Output of a DFT surrogate for known or invented materials:

[ML-DFT-r2SCAN] rhombohedral Li24U3PaMn4S18O12 [#146]: valence-band hole effective mass = 11 m_0
[ML-DFT-r2SCAN] monoclinic La3Ti2WO9 [#14]: valence-band hole effective mass = 4 m_0
[ML-DFT-r2SCAN] rhombohedral KLiGa2H8 [#148]: valence-band hole effective mass = 2.5 m_0
[ML-r²SCAN+U] rhombohedral K2ZnNiF6 [#146]: valence-band hole effective mass = 9 m_0
[ML-r²SCAN+rVV10] monoclinic CsAuI2Br [#12]: valence-band hole effective mass = 0.25 m_0
[ML-r²SCAN+rVV10] C14H17SO2 [P21]: valence-band hole effective mass = 10 m_0
[ML-DFT-r2SCAN] monoclinic InGa2BiS6 [#15]: valence-band hole effective mass = 1.3 m_0
[ML-r²SCAN+U] cubic Ga12Ag3Te8At9O48 [#230]: valence-band hole effective mass = 10 m_0
[ML-r²SCAN+rVV10] triclinic Ge8H18Cl6N10P6 [#2]: valence-band hole effective mass = 2.9 m_0
[ML-r²SCAN+rVV10] triclinic C11H16P2O2SiW [#2]: valence-band hole effective mass = 12 m_0
[ML-r²SCAN+U] monoclinic Co2Ta2O7 [#12]: valence-band hole effective mass = 8 m_0
[ML-r²SCAN+rVV10] monoclinic C17H19PO2 [#4]: valence-band hole effective mass = 10 m_0
[ML-DFT-r2SCAN] FeCuSiAgSe4 [P-1]: valence-band hole effective mass = 4 m_0
[ML-r²SCAN+rVV10] orthorhombic Ba4Au2AsP [#42]: valence-band hole effective mass = 1.3 m_0
[ML-r²SCAN+rVV10] trigonal Rb2NaAlCl6 [#144]: valence-band hole effective mass = 6 m_0
[ML-DFT-r2SCAN] NiY2PtO5 [P4/mbm]: valence-band hole effective mass = 2.0 m_0
[ML-DFT-r2SCAN] trigonal Ba3Ga3TaZr2O14 [#150]: valence-band hole effective mass = 5 m_0
[ML-DFT-r2SCAN] monoclinic KRbGaAgF8 [#5]: valence-band hole effective mass = 19 m_0
[ML-r²SCAN+rVV10] triclinic ZrAl4VTe8 [#1]: valence-band hole effective mass = 4 m_0
[ML-HSE06 with spin-orbit coupling where it matters, averaged at 300 K, over all directions] cubic trimagnesium diphosphide (Mg3P2) [#206], carriers: holes: average effective mass of holes with the HSE06 hybrid functional = 1.4 m_0
[ML-DFT-r2SCAN] trigonal K3InFe2O6 [#164]: valence-band hole effective mass = 3.2 m_0
[ML-DFT-r2SCAN] Ba3Ga2ZrO8 [P-3m1]: valence-band hole effective mass = 5 m_0
[ML-DFT-r2SCAN] rhombohedral YRhSe3 [#161]: valence-band hole effective mass = 1.0 m_0
[ML-r²SCAN+U] cubic Ca6VO8 [#225]: valence-band hole effective mass = 8 m_0
[ML-DFT-r2SCAN] rhombohedral RbBiS2 [#166]: valence-band hole effective mass = 1.6 m_0
[ML-r²SCAN+rVV10] Rb5SbS5 [C2/m]: valence-band hole effective mass = 5 m_0
[ML-DFT-r2SCAN] cubic strontium yttrium ruthenate (Sr2YRuO6) [#225]: valence-band hole effective mass = 2.2 m_0
[ML-r²SCAN+rVV10] monoclinic C7H5KFZn [#15]: valence-band hole effective mass = 6 m_0
[ML-DFT-r2SCAN] trigonal Ba2Sr3CaZn2Si4O16 [#156]: valence-band hole effective mass = 4 m_0
[ML-r²SCAN+U] rhombohedral Tl3WF7 [#160]: valence-band hole effective mass = 7 m_0
[ML-DFT-r2SCAN] cubic Ca2Mg12V2PdO20 [#225]: valence-band hole effective mass = 9 m_0
[ML-DFT-r2SCAN] rhombohedral Fr2NaZrOF5 [#166]: valence-band hole effective mass = 11 m_0